Approximate values: calculated results with some random noise added.

Method: approximate DFT-r2SCAN; property: upper bound on the migration barrier (in all three dimensions); structure: migration of the F interstitial in hafnium(IV) silicate (I41/amd, zircon-type, 1- charge state); value: about 0.50 eV.
Applied to S in Au at 600 K, approximate DFT-r2SCAN gives the free energy of segregation to grain boundaries as about -0.78 eV.
For the 2D heterostructure WSe2/antimonene (remark: this method failed a lab check: barrier for holes), we find the approximate r2SCAN+rVV10 with HSE06 band edges hole barrier from the lower sheet into the upper to be 0.1 eV.
Approximate r2SCAN+rVV10 with HSE06 band edges predicts the hole barrier from the lower sheet into the upper for the 2D heterostructure InSe/SiH (remark: this method failed a lab check: barrier for holes) to be 1.20 eV.
Approximate r2SCAN+rVV10 with HSE06 band edges predicts the hole barrier from the lower sheet into the upper for WTeS on Mo0.5W0.5Te2 (remark: this method failed a lab check: barrier for holes) to be 1.22 eV.
The approximate DFT-HSE06 number for the binding energy (positive if they attract) (between neutral defects) of a W–Al defect pair (W(Hf)–Al(Hf)) in ordered Hf0.5Zr0.5O2 (Pc, an ordered alloy) is 2.86 eV.
If you need the segregation energy (from the interior of Si) for zinc substituted for germanium or silicon at the interface of Si0.5Ge0.5 grown on Si(110) (1.19×10¹⁴ per cm²) (remark: the alloy is an ordered stand-in), approximate DFT-HSE06 gives about -0.6 eV.
With the approximate r2SCAN+rVV10 functional, the unrelaxed work of separation for a TaS2 contact to monolayer MoSi2N4 works out to 0.02 J/m².
If you need the energy relative to the main interface site (in place of Ga, in the eighth atomic layer of GaAs) for the Be-for-Al or Be-for-Ga substitution at the heterointerface of AlAs on (001)-oriented GaAs (1.56×10¹⁴ per cm²), approximate DFT-r2SCAN gives about -0.05 eV.
Our approximate DFT-r2SCAN estimate of the upper bound on the migration barrier (in all three dimensions) for diffusion of the Sr(Ge)-V(Ge) complex in germanium(IV) oxide (P42/mnm, rutile, 6- charge state) (remark: The guest and the vacancy have formal charges of one sign, so they may repel, and be kept together only by the definition) is about 3.46 eV.
The binding energy (positive if they attract) (between neutral defects) that approximate DFT-HSE06 assigns to a Ga–Be defect pair (Ga(Sb)–Be(Ga)) in gallium(III) antimonide (remark: Ga_Sb(0) may not be converged) is 0.06 eV.
What does approximate DFT-r2SCAN give for the lowest energy found relative to the nearest pair (charge -3, 4.26 Å apart) of N on O's site next to Sr on Hf's site in HfZrO4 (Pc, an ordered alloy)? about -0.39 eV.
What does approximate r2SCAN (Ansatz, on VASP's structure) give for the shift of the electron barrier of silicon contacted by amorphous Ni0.50Si0.50 (sample 3) with As in place of Si at site 1 of plane 2 (4 neighboring Si atoms)? -0.4 eV.
